Surrogate-model predictions

a cubic AuZn(110)/orthorhombic YFeO$_{3}$(100) junction was studied in ML-predicted r2SCAN+rVV10 (remark: this method failed a lab check: work of separation), where its interface separation energy equals 1.44 J/m2.
a cubic AuZn(110)/tetragonal Ni$_{3}$P(110) junction was studied in ML-predicted r2SCAN+rVV10, where its interface separation energy equals 2.39 J/m2.
a tetragonal TiAl$_{3}$(001)/rhombohedral NaInS$_{2}$(10-14) junction was studied in ML-predicted r2SCAN+rVV10 (remark: this method failed a lab check: work of separation), where its interface separation energy equals 1.67 J/m2.
Within ML-predicted r2SCAN+rVV10, Fd-3m HfMo2(111) on P63/mmc NbSe2(0001) is found to have an interface separation energy of 2.74 J/m2.
Within ML-predicted r2SCAN+rVV10, R-3m PdCoO2(0001) on Fd-3m Ti2C(111) is found to have an interface separation energy of 6.69 J/m2.
Within ML-predicted r2SCAN+rVV10, a B3 BeTe(100)/orthorhombic LaInO$_{3}$(100) junction is found to have an interface separation energy of 1.06 J/m2.
Within ML-predicted r2SCAN+rVV10, a face-centered cubic Rh(100)/cubic PbSe(100) junction (remark: this method failed a lab check: work of separation) is found to have an interface separation energy of 2.44 J/m2.
Within ML-predicted r2SCAN+rVV10, Pnna GeAsSe(001) on R-3m KPrO2(10-14) is found to have an interface separation energy of 0.43 J/m2.
La(001)/rutile-type OsO$_{2}$(101) was studied in ML-predicted r2SCAN+rVV10 (remark: this method has passed no lab check, and failed one on pairs that react), where its work of interfacial separation per unit area equals 4.02 J/m2.
Within ML-predicted r2SCAN+rVV10, Pm-3n Mo3Si(110) on Pmmn Cu3Al(100) is found to have an interface separation energy of 4.08 J/m2.
Within ML-predicted r2SCAN+rVV10, a cubic LaPd$_{3}$(110)/cubic Th$_{3}$P$_{4}$(110) junction (remark: this method failed a lab check: work of separation) is found to have an interface separation energy of 2.71 J/m2.
a cubic HfC(100)/tetragonal Co$_{2}$B(101) junction was studied in ML-predicted r2SCAN+rVV10, where its interface separation energy equals 3.5 J/m2.
F-43m GaP(110) on Pnma SrTa2O6(001) was studied in ML-predicted r2SCAN+rVV10, where its interface separation energy equals 0.56 J/m2.
Within ML-predicted r2SCAN+rVV10, a tetragonal NbP(101)/monoclinic Cu$_{6}$Sn$_{5}$(001) junction is found to have an interface separation energy of 2.49 J/m2.
Within ML-predicted r2SCAN+rVV10, a hexagonal Y$_{5}$Ge$_{3}$(10-10)/cubic LaMg$_{2}$(110) junction is found to have an interface separation energy of 2.35 J/m2.
Within ML-predicted r2SCAN+rVV10, Cmcm ZrSi2(001) on Pnma Co2Si(001) is found to have an interface separation energy of 3.67 J/m2.
a face-centered cubic Pb(100)/L12 ScRh$_{3}$(100) junction was studied in ML-predicted r2SCAN+rVV10, where its interface separation energy equals 2.77 J/m2.
a body-centered tetragonal Pa(101)/tetragonal Nb$_{5}$Te$_{4}$(100) junction was studied in ML-predicted r2SCAN+rVV10, where its interface separation energy equals 1.8 J/m2.
Within ML-predicted r2SCAN+rVV10, a B1 ErAs(100)/tetragonal Nb$_{5}$Te$_{4}$(110) junction is found to have an interface separation energy of 0.7 J/m2.
Within ML-predicted r2SCAN+rVV10, a cubic Ar(110)/hexagonal TlInS$_{2}$(10-12) junction is found to have an interface separation energy of 0.15 J/m2.
Pnma NiSi(001) on P-4m2 InGaSb2(100) [zincblende (110)] was studied in ML-predicted r2SCAN+rVV10 (remark: this method failed a lab check: work of separation), where its interface separation energy equals 1.19 J/m2.
Al(111)/wolframite-type InTaO$_{4}$(−111) was studied in ML-predicted r2SCAN+rVV10 (remark: this method failed a lab check: a work of adhesion's change between two substrates), where its work of interfacial separation per unit area equals 1.44 J/m2.
Within ML-predicted r2SCAN+rVV10, a cubic LaP(100)/scheelite HfGeO$_{4}$(001) junction is found to have an interface separation energy of 0.86 J/m2.
Within ML-predicted r2SCAN+rVV10, a cubic Y$_{2}$Ti$_{2}$O$_{7}$(100)/tetragonal Ca$_{4}$As$_{2}$O(001) junction is found to have an interface separation energy of 0.95 J/m2.
a hexagonal MgTe(11-20)/tetragonal KrF$_{2}$(101) junction was studied in ML-predicted r2SCAN+rVV10, where its interface separation energy equals 3.71 J/m2.
a rhombohedral Ga$_{2}$O$_{3}$(10-11)/rhombohedral CdCN$_{2}$(01-12) junction was studied in ML-predicted r2SCAN+rVV10, where its interface separation energy equals 1.06 J/m2.
Within ML-predicted r2SCAN+rVV10, a cubic NiAl(110)/cubic TiNiSn(110) junction (remark: this method failed a lab check: work of separation) is found to have an interface separation energy of 3.82 J/m2.
a rhombohedral Bi$_{4}$Se$_{3}$(0001)/monoclinic TaSb$_{2}$(10-1) junction was studied in ML-predicted r2SCAN+rVV10, where its interface separation energy equals 0.45 J/m2.
Within ML-predicted r2SCAN+rVV10, a face-centered cubic Au(111)/rhombohedral NaYS$_{2}$(10-11) junction (remark: this method failed a lab check: work of separation) is found to have an interface separation energy of 0.78 J/m2.
Within ML-predicted r2SCAN+rVV10, a cubic AgCl(110)/hexagonal BeO(0001)A junction is found to have an interface separation energy of 0.78 J/m2.
Within ML-predicted r2SCAN+rVV10, a bct In(001)/cubic GeTe(110) junction (remark: this method failed a lab check: work of separation) is found to have an interface separation energy of 0.66 J/m2.
Within ML-predicted r2SCAN+rVV10, Fd-3m Ti2C(111) on Fm-3m Co2FeAl(111) is found to have an interface separation energy of 4.71 J/m2.